Neither calculated nor measured, every value below is a machine-learned model's estimate of what the named method would find. Some random noise has been added.

The pairwise binding energy that ML-predicted HSE06 assigns to a defect pair in Si with Mn substituting for Si next to substitutional Te (remark: all defects neutral) is 2.6 eV.
For the sequential binding energy (energy with which the preformed neutral cluster holds one further neutral interstitial) of a cluster of four Ga substituted next to a vacancy in silicon with one Nb atom in an interstitial position attached, ML-predicted HSE06 yields 1.7 eV.
The ML-predicted HSE06 pair binding strength (energy by which the neutral pair lies below its separate neutral constituents) for the nearest-neighbour pair of interstitial S and an extra vanadium atom between lattice sites in germanium is 1.3 eV.
Estimated total vacancy-dopant binding energy for the dopant-decorated vacancy BAs3V in Ge (remark: all defects neutral) (ML-predicted HSE06): 4.8 eV.
ML-predicted HSE06 puts the binding energy (separated minus paired, all defects neutral) for a pair of adjacent defects in silicon comprising a single W atom replacing Si and substitutional Ba on the Si site at 3.00 eV.
As for a single Co interstitial directly beside Ni substituting for Si in SiGe, ordered as zinc blende (the real alloy is random), the defect binding energy (pair and separate parts all uncharged, positive means bound) with ML-predicted HSE06 comes out at 1.7 eV.
Within the ML-predicted HSE06 approximation, the trap binding energy (last interstitial only, all species neutral, positive if trapped) for a dopant-vacancy complex of composition Bi2V in silicon after capturing an extra Cr atom between lattice sites takes the value 2.4 eV.
Estimated stepwise interstitial binding energy for the Te2V complex in germanium after capturing one Ti atom in an interstitial position (remark: all defects neutral) (ML-predicted HSE06): about 2.3 eV.
The short answer is that the ML-predicted HSE06 binding energy (energy released when two neutral defects form a neutral pair) for Te at a site normally held by Ge and Au on the Ge sublattice in adjacent positions in the germanium lattice is 1.86 eV.
Using ML-predicted HSE06, we find that the binding energy of the added interstitial for the vacancy-dopant cluster AsV in silicon with an extra Na atom between lattice sites attached (remark: all defects neutral) is about 2.55 eV.
We consider interstitial C adjacent to H on a host lattice site in germanium (remark: all defects neutral), for which the ML-predicted HSE06 defect-defect binding energy is 3.2 eV.
